Surrogate-model predictions

According to ML-hybrid DFT (HSE06), the tantalum-calcium pair (Ta_Al–Ca_Al) in wurtzite aluminium nitride has a complex binding energy ((Ca_Al–Ta_Al)•• formed from Ca_Al× + Ta_Al••, positive if bound) of 0.37 eV.

At the estimated hybrid DFT (HSE06) level, the silicon-scandium pair (Si_O–Sc_Hf) in ordered Hf₀.₅Zr₀.₅O₂ [Pc] (ordered arrangement of the alloy atoms) shows a complex binding energy (EF at midgap, positive if bound) of 1.43 eV.

According to estimated hybrid DFT (HSE06), the beryllium-aluminum pair (Beᵢ–Al_Ge) in rutile germanium(IV) oxide has a complex binding energy (neutral pair from neutral constituents, positive if bound) of 4.58 eV.

According to ML-hybrid DFT (HSE06), the nitrogen-boron pair (Nᵢ–B_C) in β-carborundum has a complex binding energy ((B_C–Nᵢ)× formed from B_C′ + Nᵢ•, positive if bound) of 1.8 eV.

According to ML-predicted hybrid DFT (HSE06), the magnesium-germanium pair (Mg_Sn–Ge_Sn) in cassiterite (tin(IV) oxide) has a complex binding energy (EF at the CBM, positive if bound) of 0.11 eV.

At the ML-estimated hybrid DFT (HSE06) level, Mn on Ga's site next to Sr on Ga's site in wurtzite GaN [P63mc] shows a complex binding energy (EF at midgap, positive if bound) of 0.43 eV.

At the ML-estimated hybrid DFT (HSE06) level, the sodium-fluorine pair (Naᵢ–Fᵢ) in quartz (silicon(IV) oxide) [P3₂21] shows a complex binding energy ((Fᵢ–Naᵢ)′′ formed from Fᵢ′ + Naᵢ′, positive if bound) of -0.08 eV.

According to ML-predicted hybrid DFT (HSE06), the sulfur-gallium pair (S_O–Ga_O) in monoclinic zirconium(IV) oxide [P2₁/c] has a complex binding energy ((Ga_O–S_O)′′ formed from Ga_O′′ + S_O×, positive if bound) of 0.6 eV.

According to ML-estimated hybrid DFT (HSE06), the iron-chromium pair (Feᵢ–Crᵢ) in anatase titanium(IV) oxide has a complex binding energy ((Crᵢ–Feᵢ)•••• formed from Crᵢ•• + Feᵢ••, positive if bound) of -0.08 eV.

According to ML-predicted hybrid DFT (HSE06), Si on Hf's site next to interstitial C in HfO2 [Pca21] has a complex binding energy ((Si_Hf–Cᵢ)•••• formed from Si_Hf× + Cᵢ••••, positive if bound) of 2.06 eV.

At the estimated hybrid DFT (HSE06) level, the nickel-fluorine pair (Ni_In–F_P) in zinc-blende indium monophosphide [F4̄3m] shows a complex binding energy (EF at the VBM, positive if bound) of 0.9 eV.

At the ML-predicted hybrid DFT (HSE06) level, the phosphorus-fluorine pair (P_Sc–F_O) in cubic scandium sesquioxide shows a complex binding energy ((F_O–P_Sc)′′′′′ formed from F_O′ + P_Sc′′′′, positive if bound) of 1.64 eV.